Estimated by a model fitted to DFT

Calculations on TaSe3(10-1) (P2_1/m) covered by NiAs(10-11) (P6_3/mmc) with estimated r²SCAN+rVV10 yield a work of separation per unit area of 0.7 J m⁻².